Values estimated by a neural network for known or invented materials (not calculations).

[ML-r2SCAN+U+rVV10] FrRbNaMoCl6 in R3m, no. 160: elastic shear modulus = 9.4 GPa
[ML-r2SCAN+rVV10 with HSE06 band edges] hexagonal Ta2AlC(0001)/tetragonal MgGeP2(110) (remark: this method failed a lab check): n-type SBH = 0.68 eV
[ML-r2SCAN+rVV10 with HSE06 band edges] Zr(0001)–MgAl2O4(001) interface: n-type SBH = 2.27 eV
[ML-DFT (r2SCAN)] ErHfGaCr2 in Pmm2, no. 25: E_form = -0.17 eV atom⁻¹
[ML-r2SCAN with HSE06 band edges] ZnGaAsS in R3m, no. 160, antisite As on the S sublattice, defect formation energy minimized over growth conditions (remark: further charges may be stable): formation energy for EF in the middle of the band gap = -0.37 eV
[ML-hybrid DFT (HSE06)] In2Mo3HSe6 in P-3c1, no. 165: predicted band-gap energy = 0.04 eV
[ML-DFT (r2SCAN)] a-ZrO2 covered by Hf3Si (remark: a learned potential made the glass): unrelaxed W_sep = 3.91 J m-2
[ML-r2SCAN with HSE06 band edges] Ti5Sn3/AlGaN2(10-10) (remark: this method failed a lab check): n-type SBH = 1.38 eV